Compound	Symmetry	Case	Functional	Ionization potential [eV]
(100)-oriented monoclinic BF6P surface	Cm	from the bulk band edges	ML-r2SCAN	8.42
Ca(H2PTe4)2·H2Te	P-1	(11-1) surface, from the bulk band edges	ML-r2SCAN+rVV10	5.28